Estimated by a model fitted to DFT

surrogate HSE06 gives an extra Cu atom between lattice sites adjacent to the O_i defect in low quartz (SiO2) a stabilization energy of the pair in Cu_i(-1) + O_i(-2) → Cu_i–O_i(-3) of -0.59 eV.
estimated HSE06 gives La on Ga's site next to S on N's site in wurtzite GaN a E_B (neutral) of -0.11 eV.
surrogate HSE06 gives a complex of substitutional Li on the Hf sublattice and W replacing a Hf atom in monoclinic HfO2 (P21/c) a pair binding energy for a Fermi level at the host's own trapped hole's level of -0.25 eV.
ML-estimated HSE06 predicts that a complex of substitutional carbon on the zirconium sublattice and niobium substituting for zirconium in monoclinic ZrO2 has a reaction energy gain for C_Zr(+1) + Nb_Zr(+1) → C_Zr–Nb_Zr(+2) of 0.3 eV.
ML-HSE06 predicts that F on C's site next to O on Si's site in 4H-SiC (P63mc) has a charge-neutral pair binding energy of 3.73 eV.
ML-estimated HSE06 predicts that La on Al's site next to Y on Al's site in wurtzite AlN has a fixed-charge binding energy (q = +2) of -0.03 eV.
ML-estimated HSE06 gives a magnesium atom occupying a silicon site paired with substitutional zirconium on the hafnium sublattice in hafnon, HfSiO4 a binding energy of the complex formed via Mg_Si(-1) + Zr_Hf(0) → Mg_Si–Zr_Hf(-1) of 0.21 eV.
ML-estimated DFT-HSE06 predicts that a complex of a vanadium interstitial defect and Ge at a substitutional site in diamond cubic Si (Fd3̄m, No. 227) has a binding energy (positive if they attract) (Ge_Si(0) + vanadium_i(+2) → Ge_Si–vanadium_i(+2)) of 0.01 eV.